A fitted model's guesses for real and hypothetical materials (not simulated directly):

We ran ML-r2SCAN on Sc2PtAu in Amm2 and found that its cohesive energy (E$_{coh}$) is 5.41 eV/atom. When lithium thioindate in P$\bar{4}$m2, No. 115 is calculated with ML-r2SCAN+rVV10, the cohesive energy (E$_{coh}$) is 3.71 eV/atom. We ran ML-r2SCAN on SnCu$_{2}$Ca$_{2}$ in C2/c, No. 15 and found that its cohesive energy (E$_{coh}$) is 3.41 eV/atom. We ran ML-r2SCAN on RhNb$_{5}$Ge$_{2}$ in Amm2, No. 38 and found that its cohesive energy (E$_{coh}$) is 6.15 eV/atom. We ran ML-r2SCAN on Ga$_{8}$Ag$_{3}$Sr$_{3}$ in Immm, No. 71 and found that its cohesive energy (E$_{coh}$) is 3.02 eV/atom. When Nb4Ge3 in I-43d is calculated with ML-r2SCAN, the cohesive energy (E$_{coh}$) is 5.77 eV/atom. We ran ML-r2SCAN on Rh$_{6}$Zn$_{2}$Sc$_{4}$ZrBa in P4/mmm, No. 123 and found that its cohesive energy (E$_{coh}$) is 5.06 eV/atom. We ran ML-r2SCAN on ZnRh$_{4}$Ti$_{5}$ in P4/mmm, No. 123 and found that its cohesive energy (E$_{coh}$) is 5.29 eV/atom. We ran ML-r2SCAN on InSc$_{2}$Ce$_{2}$Te$_{4}$ in P4/mmm, No. 123 and found that its cohesive energy (E$_{coh}$) is 4.39 eV/atom. When CuNiZrY in F$\bar{4}$3m, No. 216 is calculated with ML-r2SCAN, the cohesive energy (E$_{coh}$) is 4.77 eV/atom. We ran ML-r2SCAN on Ba2PaPO6 in C2/m and found that its cohesive energy (E$_{coh}$) is 6.23 eV/atom. We ran ML-r2SCAN on CdCaCs$_{4}$I$_{8}$ in Pc, No. 7 and found that its cohesive energy (E$_{coh}$) is 2.71 eV/atom. We ran ML-r2SCAN on CsSc7Ir4Pt4Al3Se2 in Pmmm and found that its cohesive energy (E$_{coh}$) is 5.81 eV/atom. We ran ML-r2SCAN+rVV10 on C$_{8}$H$_{8}$FNO in Cc, No. 9 and found that its cohesive energy (E$_{coh}$) is 4.94 eV/atom. We ran ML-r2SCAN on Fe$_{5}$V$_{4}$Mn$_{5}$TiSi$_{11}$ in F$\bar{4}$3m, No. 216 and found that its cohesive energy (E$_{coh}$) is 4.80 eV/atom. We ran ML-r2SCAN on Mn8Au2Si7Ge in P4/nmm and found that its cohesive energy (E$_{coh}$) is 4.13 eV/atom. When Ga$_{12}$IrMg$_{4}$ in Im$\bar{3}$m, No. 229 is calculated with ML-r2SCAN, the cohesive energy (E$_{coh}$) is 3.00 eV/atom. We ran ML-r2SCAN on Ta₃Nb₃Ge₃AuN₇ in No. 15 and found that its cohesive energy (E$_{coh}$) is 6.32 eV/atom. We ran ML-r2SCAN+rVV10 on AsCuSe$_{4}$ in C2/m, No. 12 and found that its cohesive energy (E$_{coh}$) is 3.02 eV/atom. When Sc3AgSi3 in Pnma is calculated with ML-r2SCAN, the cohesive energy (E$_{coh}$) is 4.83 eV/atom. We ran ML-r2SCAN on Ga$_{4}$VAu in P222, No. 16 and found that its cohesive energy (E$_{coh}$) is 3.39 eV/atom. We ran ML-r2SCAN on Y$_{3}$LaN$_{4}$ in P3$_{1}$21, No. 152 and found that its cohesive energy (E$_{coh}$) is 6.23 eV/atom. When Mo3Pd25In4 in Pm-3m is calculated with ML-r2SCAN, the cohesive energy (E$_{coh}$) is 4.33 eV/atom. We ran ML-r2SCAN+rVV10 on Hg$_{2}$SnZnCa$_{3}$Te$_{7}$ in Cmm2, No. 35 and found that its cohesive energy (E$_{coh}$) is 3.11 eV/atom. We ran ML-r2SCAN on K2Ga2CS2 in C2/m and found that its cohesive energy (E$_{coh}$) is 3.67 eV/atom. We ran ML-r2SCAN on In$_{4}$PtIrSc$_{2}$ in Amm2, No. 38 and found that its cohesive energy (E$_{coh}$) is 4.45 eV/atom. When ordered Ba$_{1.5}$Sr$_{1.5}$TeP$_{2}$ in P$\bar{6}$2m, No. 189 is calculated with ML-r2SCAN+rVV10, the cohesive energy (E$_{coh}$) is 4.07 eV/atom. When Ti$_{4}$NiTe$_{8}$ in P3m1, No. 156 is calculated with ML-r2SCAN, the cohesive energy (E$_{coh}$) is 3.91 eV/atom. We ran ML-r2SCAN on ZnNa$_{2}$GeS$_{4}$ in Pc, No. 7 and found that its cohesive energy (E$_{coh}$) is 3.38 eV/atom. We ran ML-r2SCAN on Zn$_{2}$Ca in P6/mmm, No. 191 and found that its cohesive energy (E$_{coh}$) is 1.94 eV/atom. When Te$_{3}$Sb$_{2}$As$_{4}$ in P2$_{1}$, No. 4 is calculated with ML-r2SCAN+rVV10, the cohesive energy (E$_{coh}$) is 2.80 eV/atom. We ran ML-r2SCAN on Ga$_{2}$CoSc$_{5}$ in Pbam, No. 55 and found that its cohesive energy (E$_{coh}$) is 4.25 eV/atom.